Estimates, from a fitted model

ML-estimated Debye θ [kelvins]:
Sb3SRh (Cmmm), 235
RbCsPd2F6, 257
Mo4Sc20Se, 329
AlCuSi, 443
hafnium monoxide (HfO), 419
TlCoTe2 (I-4m2), 154
NaSb2, 175
YCu2Sn (Fm-3m), 293